Estimated by a model fitted to DFT

ML-estimated r²SCAN+rVV10 predicts that WP2(010) on K2PtS2(011) (remark: this method failed a lab check: work of separation) has an interface separation energy of 0.4 J m⁻².
ML-estimated r²SCAN+rVV10 predicts that PtSi(011) on Cu2WS4(001) (remark: this method failed a lab check: work of separation) has an interface separation energy of 0.6 J m⁻².
ML-estimated r²SCAN+rVV10 gives CaO(100) on Bi2GeO5(100) an interface separation energy of 1.2 J m⁻².
ML-estimated r²SCAN+rVV10 predicts that P6322 Ni3N(11-21) on I41/amd YSi2(001) has an interface separation energy of 3.5 J m⁻².
ML-estimated r²SCAN+rVV10 predicts that P4/mbm Mo3B2(100) on Pm-3m CoAl(110) has an interface separation energy of 4.3 J m⁻².
ML-estimated r²SCAN+rVV10 predicts that LaH2(111) on Au(111) has an interface separation energy of 2.3 J m⁻².
ML-estimated r²SCAN+rVV10 predicts that NiAl(110) on top of lithiophosphate-type Li3PO4(110) (remark: this method failed a lab check: a work of adhesion's change between two substrates) has a work of interfacial separation per unit area of 0.6 J m⁻².
ML-estimated r²SCAN+rVV10 gives NdPt2(110) on Al(111) an interface separation energy of 3.1 J m⁻².
ML-estimated r²SCAN+rVV10 gives Ni(100) on SrO(100) (remark: this method failed a lab check: work of separation) an interface separation energy of 0.9 J m⁻².
ML-estimated r²SCAN+rVV10 predicts that Pm-3m NiAl(111) on Pm-3m Ni3Si(100) has an interface separation energy of 4.4 J m⁻².
ML-estimated r²SCAN+rVV10 gives Pt(111) on Mg2Sn(111) (remark: this method failed a lab check: work of separation) an interface separation energy of 2.5 J m⁻².
ML-estimated r²SCAN+rVV10 predicts that Pt3Sn(111) on top of B-terminated aluminium diboride-type AlB2(0001) (remark: this method has passed no lab check, and failed one on pairs that react) has a work of interfacial separation per unit area of 2.3 J m⁻².
ML-estimated r²SCAN+rVV10 predicts that Dy(10-10) on Ca2Ga2O5(010) (remark: this method failed a lab check: work of separation) has an interface separation energy of 3 J m⁻².
ML-estimated r²SCAN+rVV10 gives Mo5Ge3(110) on Rh2O3(001) (remark: this method failed a lab check: work of separation) an interface separation energy of 4 J m⁻².
ML-estimated r²SCAN+rVV10 gives ScGe(111) on NaCl(100) (remark: this method failed a lab check: work of separation) an interface separation energy of 0.3 J m⁻².
ML-estimated r²SCAN+rVV10 gives PdGa(100) on Li(110) an interface separation energy of 2 J m⁻².